Rough figures, taken from calculations and perturbed at random

With approximate DFT-HSE06, we obtain for the F_C-C_Si associate in 4H-silicon carbide a transition level below conduction band (+2/+1) of 1.36 eV. Calculations on S on O's site next to Zn on Ga's site in β-Ga2O3 in C2/m with approximate DFT-HSE06 (remark: S_O–Zn_Ga(+5) can rearrange into a lower defect; S_O–Zn_Ga(+5) has rearranged away from the named sites; S_O–Zn_Ga(+5) may not be converged; the host may rearrange around S_O–Zn_Ga(+5)) yield a transition level below conduction band (+5/+3) of 2.62 eV. Calculations on the S_O-F_O associate in α-quartz silicon dioxide with approximate DFT-HSE06 (remark: F_O–S_O(+1) has rearranged away from the named sites; the host may rearrange around F_O–S_O(+2)) yield a transition level below conduction band (+2/+1) of 7.63 eV. Calculations on Mg on Al's site next to Zn on Al's site in α-Al2O3 in R-3c with approximate DFT-HSE06 yield a transition level below conduction band (-1/-2) of 6.38 eV. With approximate DFT-HSE06, we obtain for Nᵢ in hexagonal gallium(III) nitride a transition level below conduction band (+1/0) of 1.2 eV. Calculations on Mg_C in cubic diamond (carbon) with approximate DFT-HSE06 yield a transition level below conduction band (0/-1) of 3.17 eV. Calculations on the Mg_Si-Mg_Si associate in beta-silicon nitride in #176 with approximate DFT-HSE06 (remark: the host may rearrange around Mg_Si–Mg_Si(0); the host may rearrange around Mg_Si–Mg_Si(-1)) yield a transition level below conduction band (0/-1) of 4.28 eV. Calculations on N on O's site next to a vacancy of O in Cu2O in Pn-3m with approximate DFT-HSE06 yield a transition level below conduction band (0/-1) of 1.33 eV.